{"compound": "RbMnF4", "space_group": "P2_1/c, no. 14", "system": "T = 300 K", "method": "ML-r2SCAN+U", "coherences' conductivity κ_C as a percentage of total lattice thermal conductivity": 35.3}
{"compound": "Sr6Al2Ga3RuPt6", "space_group": "I4/mmm, no. 139", "method": "ML-DFT-r2SCAN", "average interband dielectric loss factor ε″ over the 800–2500 nm band": 24.5}